compound; space group; case; functional; result
Sc2MnLi2O5; Cm; -; an ML model of a calculation of effective masses (r²SCAN on HSE06's structure, without spin-orbit coupling); mean hole mass 11 mₑ
SrRb2Cl4; F-43m; -; ML-r²SCAN+rVV10; hole mass 5 m_e
MgF2; Pa-3; -; ML-r²SCAN; hole mass 7 m_e
Cu2VO7Nb; Cm; -; ML-r²SCAN; hole mass 7 m_e
Ga2Sr6Na3Rb3Sb8; P-4; -; ML-r²SCAN+rVV10; hole mass 0.8 m_e
SnNi2O4; Fd-3m; -; ML-r²SCAN+U; hole mass 2.8 m_e
Sr4Cd4TeWO12; P1; -; ML-r²SCAN+U; hole mass 1.6 m_e
IrKRb2Cl6; P-3m1; carriers: both; ML-HSE06 with spin-orbit coupling where it matters, averaged at 300 K; mean hole mass in HSE06 5 mₑ
Ca2ScAlTe5; Cmc21; -; ML-r²SCAN; hole mass 0.7 m_e
AlGa2La3O9; P-3m1; -; ML-r²SCAN; hole mass 1.7 m_e
Na2SeO4; Fddd; -; ML-r²SCAN; hole mass 7 m_e
C10H10Br2O4S2; P-1; -; ML-r²SCAN+rVV10; hole mass 5 m_e
PdP2S6; P1; -; ML-r²SCAN+rVV10; hole mass 1.5 m_e
V4OF11; Fd-3m; -; ML-r²SCAN+U; hole mass 10 m_e
Mo3Cu3P2O14; P21/c; -; ML-r²SCAN+U; hole mass 7 m_e
Pb2AcBr2F5; P4/nmm; -; ML-r²SCAN+rVV10; hole mass 1.3 m_e
Li4TlF7; F-43m; -; ML-r²SCAN; hole mass 8 m_e
MnPb2Se3F2; Pnma; -; ML-r²SCAN+rVV10; hole mass 1.0 m_e
Cu2Na3O4; P21/c; -; ML-r²SCAN; hole mass 9 m_e
AlScKF7; P4/mmm; -; ML-r²SCAN; hole mass 9 m_e
Bi3Li3Sr2Ba4O18; Cmcm; -; ML-r²SCAN+U; hole mass 4 m_e
KIn2I3; P1; -; ML-r²SCAN+rVV10; hole mass 0.7 m_e
O10H8Cl2Sb2S2Sn; C2/c; -; ML-r²SCAN+rVV10; hole mass 6 m_e
In3AgSb2Te2; P-4m2; -; ML-HSE06 with spin–orbit coupling; hole mass 0.4 m_e
InScMgSe3; P21/m; -; ML-r²SCAN+rVV10; hole mass 0.7 m_e
C10H9ClN4Te; P-1; -; ML-r²SCAN+rVV10; hole mass 5 m_e
NiLi2TeO6; Pnn2; -; ML-r²SCAN+rVV10; hole mass 4 m_e
Rh2Ni2Ti2Ce2O13; I41/a; -; ML-r²SCAN+U; hole mass 5 m_e
GaCoNaF6; P-31c; -; ML-r²SCAN+U; hole mass 40 m_e
Ca2KCsSb2; P2/c; -; ML-r²SCAN; hole mass 4 m_e
Sn2Ga8Se7S; Cm; -; ML-r²SCAN, averaged at 300 K, over all directions; mean hole mass 0.7 mₑ
C14H32Cl6P2Te; P-1; -; ML-r²SCAN+rVV10; hole mass 12 m_e